Estimates, from a fitted model

Columns: ML-estimated energy gap [eV]; ML-estimated static permittivity; ML-estimated Young's modulus [GPa]; ML-estimated temperature of fusion [K]; ML-estimated average atomic volume [Å³ per atom]
ErNi3WClO7: 2.70, 11, 135, 1745, 12.4
SmZnB5Se10: 2.19, 10, 50, 1079, 22
Cr$_{2}$Re$_{3}$Te$_{7}$Cl$_{13}$: 1.01, 8, 27.9, 698, 27
Li$_{2}$Pr$_{3}$Dy$_{3}$Te$_{10}$: 0.92, 20, 56, 1552, 31
CsPbBr$_{1.77}$F$_{1.23}$: 3.08, 19, 22.8, 756, 32
BaGa$_{2}$Te$_{4}$: 1.41, 11, 36.7, 1198, 35
Nd$_{0.6}$La$_{0.4}$MnSbO: 0.65, 22, 81, 1619, 21
FeSiS: 0.56, 31, 284, 1434, 13.4
PBr0.06I2.94: 2.51, 7.7, 13.7, 347, 40
CaZrO0.36S2.64: 2.34, 38, 97, 1625, 21
Pr$_{0.8}$Nd$_{0.2}$YbO$_{3}$: 3.91, 23, 177, 2460, 14.4
NaFeV$_{2}$O$_{7}$: 1.74, 13, 88, 1223, 13.1
Au1.8Bi0.2O3: 1.55, 13, 102, 1091, 13.4
K$_{2}$Se$_{8}$Si$_{3}$Zn: 3.07, 8, 30.1, 939, 27
K3Co2P3S12: 2.07, 7.7, 26.5, 910, 24
Cs$_{0.2}$Tl$_{0.8}$Pt$_{2}$Se$_{3}$: 0.94, 16, 41.4, 1112, 24
RbMnP$_{0.92}$As$_{0.08}$ (P4/nmm, no. 129): 1.11, 11, 46.9, 1235, 25
Ba$_{2}$In$_{0.4}$Sc$_{0.6}$TaO$_{6}$: 4.40, 31, 227, 2356, 14.0
Ba3Tb2Ce6Cd3S18: 2.14, 18, 76, 1769, 25
CsLaSe$_{2}$: 3.20, 11, 48.0, 1608, 36
KVCuO$_{4}$: 1.76, 9, 67, 1197, 14.1
K2Ge(AuSe2)2: 2.22, 11, 21.8, 913, 28
Mn$_{2}$ZnC$_{4}$: 1.34, 12, 202, 1671, 10.1
Yb$_{5}$Se$_{2}$Cl$_{3}$O$_{10}$: 3.40, 11, 96, 1635, 15.3
K4TeS5: 2.11, 8, 26.7, 735, 29
Al$_{5}$C$_{0.3}$Si$_{2.7}$N: 1.09, 21, 147, 1244, 15.8
CsGe$_{3}$As$_{3}$: 1.33, 14, 33.7, 864, 28
RbSmGeSe$_{3.4}$Te$_{0.6}$: 1.84, 11, 33.3, 1195, 31
ZrAgS2: 1.49, 24, 70, 1504, 20
SnGeSb$_{2}$S$_{6}$: 1.62, 40, 37.5, 841, 24
As$_{4}$HgIn$_{4}$S: 0.35, 17, 63, 1116, 27
LiCdAs: 0.60, 17, 81, 1211, 20